crystal & space group & case & method & remark & result \\
\hline
amorphous Ge94Sc6 oxynitride with 33% N & - & - & ML-r2SCAN & a learned potential made the glass & predicted E$_g$ (with band tails) 2.59 eV \\
Y$_2$AuIn & Fm$\bar{3}$m, cubic & (100) slab & ML-r2SCAN & - & surface energy 1.22 J/m^2 \\
PbGaBrCl2 & P21/m & - & ML-HSE06 & - & predicted band-gap energy 3.70 eV \\
NiCuAu & P3$_1$21, trigonal & (01$\bar{1}$2) slab & ML-r2SCAN & - & electron work function 4.87 eV \\
magnesium hafnate & P6$_3$22, hexagonal & (0001) slab & ML-r2SCAN+rVV10 & - & E$_{vac}$ − E$_{VBM}$ 6.03 eV \\
amorphous SiZrON (25.8 at.% Si, 8.6 at.% Zr, 59 at.% O and 6.6 at.% N) & - & - & ML-r2SCAN with HSE06's shift & a learned potential made the glass; this method failed a lab check & predicted Tauc bandgap E$_g$ 4.97 eV \\
amorphous Zn52Zr33La15 oxynitride with 13% N & - & - & ML-r2SCAN+rVV10 & a learned potential made the glass & density ρ 5.69 g/cm³ \\
GaAs (110)/PtTe interface & - & - & ML-r2SCAN & - & interfacial energy per unit area (γ$_{int}$) 0.53 J/m^2 \\